{"formula": "Pnma Ru2Si(001) on P-1 HfZrO4(101) [baddeleyite (-101)]", "xc": "ML-r2SCAN+rVV10 with HSE06 band edges", "remark": "this method failed a lab check", "n-type Schottky barrier height [eV]": 1.71}
{"formula": "Hf7In2FeSn7Te32", "sg": "Cmc21, orthorhombic", "xc": "ML-DFT-r2SCAN", "ΔHf [eV per atom]": -0.54}
{"formula": "TiSb2(101) (I4/mcm)/BaZnOS(010) (Cmcm)", "xc": "ML-r2SCAN+rVV10 with HSE06 band edges", "remark": "this method failed a lab check", "n-type Schottky barrier height [eV]": 0.83}
{"formula": "non-crystalline Te88Ge8Ga4", "xc": "ML-DFT-r2SCAN", "remark": "a learned potential made the glass", "static relative permittivity": 33.4}